formula; symmetry; system; functional; formation energy [eV]
Fr2RaNb2O7; C2/m; neutral vacant O site (VO), in the oxygen-rich limit; ML-r²SCAN; 5.13
MgPtPb; Pnma; neutral vacant Pt site (VPt), in the platinum-rich limit; ML-r²SCAN; 1.04